# Machine-learning estimates

stannite-type CdCu2GeTe4, (001) slab | ML-r2SCAN | surface energy per unit area 0.31 J m-2
Ti3ScC3N [I4mm, No. 107], (100) slab | ML-r2SCAN | surface energy per unit area 1.56 J m-2
CrCuAs2S6 [P21/c, No. 14], (10-1) slab | ML-r²SCAN+rVV10 | surface energy per unit area 0.33 J m-2
SnAlMo3Hf3 [R3, No. 146], (01-12) slab | ML-r²SCAN+rVV10 | surface energy per unit area 2.35 J m-2